| crystal | space group | case | theory | remark | result |
|---|---|---|---|---|---|
| AgCoO2(10-12) [P6_3/mmc]/Cs2S3(110) [Cmc2_1] | - | - | ML-r²SCAN+rVV10 | this method failed a lab check | work of separation 0.80 J/m² |
| MgTiO3(0001) (ilmenite structure) covered by TiAl(101) | - | - | ML-r²SCAN+rVV10 with HSE06 band edges | - | electron barrier height 0.56 eV |
| Fm-3m RbH(100) on F-43m InP(111)B | - | - | ML-r²SCAN+rVV10 with HSE06 band edges | - | valence band offset Ev(RbH) − Ev(InP) -1.26 eV |
| amorphous As84Sr16 oxide | - | - | ML-r²SCAN | a learned potential made the glass | ΔE_form -1.99 eV/atom |
| AgCdBS3 | #9 | - | ML-r²SCAN+rVV10 | without LO-TO splitting | top zone-centre optical mode 815 1/cm |
| BeGaAsS | #33 | - | ML-r²SCAN+rVV10 | - | elastic shear modulus 54 GPa |
| amorphous SiO2/HfO2 interface modified by an oxide layer of 50 at.% Al and 50 at.% Ra on a cation basis | - | - | ML-r²SCAN | a learned potential made the glass; this method failed a lab check; the HfO2 is largely crystalline | gate threshold voltage shift -0.607 V |
| tetrapotassium cadmium hexachloride (K4CdCl6) | #167 | (10-10)-oriented surface, from the bulk band edges | ML-r²SCAN+rVV10 | - | valence band maximum below the vacuum level 6.15 eV |
| amorphous Ta27La25Hf26Nb22 oxide | - | - | ML-r²SCAN+rVV10 | a learned potential made the glass | ρ 7.07 g cm⁻³ |
| germanium carbide (GeC) | #156 | Sb-for-Ge substitution (Sb_Ge) | ML-r²SCAN with HSE06 band edges | further charges may be stable | (+/0) thermodynamic transition level above the valence band edge 2.44 eV |
| TbPS | Pnma | - | ML-r²SCAN | - | hole effective mass 0.76 m_0 |
| zirconium(IV) molybdate (ZrMo2O8) | #12 | N-for-O substitution (N_O) | ML-r²SCAN+rVV10 with HSE06 band edges | further charges may be stable | (+/0) thermodynamic transition level above the valence band edge 1.37 eV |
| RuO2/InGaP2(001) metal-semiconductor junction | - | - | ML-r²SCAN | - | γ_int -2.03 J/m² |
| Y2MnFe20Si6(11-20) slab | #161 | - | ML-r²SCAN | - | specific surface energy 2.08 J/m² |
| Sc5InS4 | I4/m | - | ML-r²SCAN+rVV10 | - | estimated energy gap 0.00 eV |
| PdZn/BeTe(001) metal-semiconductor junction | - | - | ML-r²SCAN | - | γ_int 1.00 J/m² |
| calcium indium oxide (CaIn2O4) | #111 | temperature: 300 | ML-r²SCAN | - | directionally averaged lattice thermal conductivity κl at room temperature for a monoisotopic composition (Peierls–Boltzmann equation, r2SCAN) 11.7 W/m-K |
| amorphous tellurium lead lanthanum oxide (Te0.56Pb0.36La0.08O1.6) | - | - | ML-r²SCAN | a learned potential made the glass | low-frequency dielectric constant 20.1 |
| β-(InxGa1−x)2O3 (x = 0.125)–β-(AlxGa1−x)2O3 (x = 0.625) heterointerface on a (−201) β-AlIn0.25Ga0.75O3 substrate | - | - | an ML model of a dielectric-dependent hybrid + SOC | this method failed a lab check | valence band offset Ev(β-In0.25Ga1.75O3) − Ev(β-Al1.25Ga0.75O3) 0.44 eV |
| BaZn2SnS4 | #152 | - | ML-HSE06 with spin-orbit coupling where it matters, over all directions | - | average electron effective mass 0.60 m_0 |
| AgSc5S8 | C2/m | - | ML-r²SCAN | without LO-TO splitting | top zone-centre optical mode 368 1/cm |
| In0.0625Al0.9375As0.5625P0.4375–GaAs1−xPx (x = 0.375) heterointerface on a (001) GaAs substrate | - | - | ML-HSE06 + SOC | this method failed a lab check | valence band offset Ev(In0.0625Al0.9375As0.5625P0.4375) − Ev(GaAs0.625P0.375) -0.59 eV |
| NbRuSb(100) [F-43m]/FeGa3(001) [P4_2/mnm] | - | - | ML-r²SCAN+rVV10 | this method failed a lab check | work of separation 3.03 J/m² |
| Sc3GaO6 | #206 | - | ML-HSE06 | - | high-frequency dielectric constant ε∞ 3.96 |